At the ML-r2SCAN level, Nb5AlAs2 in I4/mcm shows a shear modulus of 104 GPa.

At the ML-r2SCAN+rVV10 level, TlPS4 in I41/a shows a bulk modulus of 26.3 GPa.